Machine-learning estimates, not calculations

| crystal | system | method | remark | result |
|---|---|---|---|---|
| 4H-SiC | 1NN complex of substitutional Ru on the C site with Lu at a site normally held by C | ML-HSE06 | shallow levels aren't counted | transition level for -1/-2 relative to the VBM 3.11 eV |
| monoclinic HfO2 | pair made of vanadium at an interstitial site and a N dopant on an O site | ML-HSE06 | shallow levels aren't counted | transition level above valence band (0/-1) 4.5 eV |
| 3C-GaP | F on P's site next to O on P's site | surrogate HSE06 | shallow levels aren't counted | (+3/+2) level measured from the valence band maximum 0.47 eV |
| SiGe, ordered as zinc blende (the real alloy is random) | interstitial H atom as a nearest neighbour of Sr at a site normally held by Ge | surrogate HSE06 | shallow levels aren't counted | position of the 0/-1 level above the VBM 0.43 eV |